Surrogate-model predictions

compound & method & ideal work of separation (W_sep) [J/m2] \\
\hline
Cmcm CsCuO(110) on R-3 ZnTiO3(0001) & ML-predicted r²SCAN+rVV10 & 0.48 \\
Fm-3m LaP(100) on I-4 ZnAl2Te4(100) & ML-predicted r²SCAN+rVV10 & 0.43 \\
trigonal HfS2(0001)/tetragonal Rb2HgO2(101) junction & ML-predicted r²SCAN+rVV10 & 0.24 \\
cubic LaNi2(110)/bcc Nb(110) junction & ML-predicted r²SCAN+rVV10 & 3.33 \\